Estimates, from a fitted model

For each compound: ML-estimated Debye temperature Θ_D [K]; ML-estimated Young's modulus E [GPa]; ML-estimated Vickers hardness [GPa]
Si2Os (space group Pmmn) is 501, 303, 14.4
Hf2Fe3Sb2 is 342, 211, 7.2
Pb0.7Sn0.43Se0.57Te0.3 (space group Fm-3m) is 171, 57, 0.71
HfRu2Al2 is 337, 196, 7.1
Cd2Sn is 176, 43.3, 1.13
LiTmGe is 336, 121, 4.43
cubic LuPtLi (space group No. 216) is 193, 75, 3.82
NbNiZr is 278, 134, 7.3
Cu0.92Ru0.08 is 326, 145, 3.65
orthorhombic GaRh0.2Ir0.8Ge (space group No. 62) is 298, 164, 6.1
Er0.98Y0.02I3 is 118, 21.3, 0.76
Mn6YGa0.49Sn5.51 is 312, 114, 3.86
Sc5Si4 is 498, 150, 7.5
SmGaGe is 339, 120, 3.51
FeGe4 is 370, 152, 4.82
Au0.5Pd0.5Te2 is 185, 62, 1.73
Fe0.19N0.81 is 411, 75, 4.04
Sn0.95Si0.05Se is 187, 43.0, 0.75
AlAg3 is 228, 80, 1.85
ScAl7Zn5 is 425, 133, 5.5
RhScSn is 310, 141, 5.7
SbNiCo is 322, 148, 4.16
Ir3Sb is 269, 251, 5.6
CuSb2 is 238, 85, 3.73
Hf4Pd2O is 184, 138, 7.3
MgHg2S3 is 190, 45.5, 1.22
orthorhombic TiNBi (space group No. 62) is 242, 97, 4.19
Ce4Mg5Ge6 is 301, 105, 4.53
RuMn2 is 420, 235, 6.1
Ti0.84Hf0.16 is 334, 120, 2.38
trigonal LaBi2Au3 (space group No. 164) is 139, 56, 1.78
Ba2Nd(BS3)2Cl is 244, 47.6, 2.44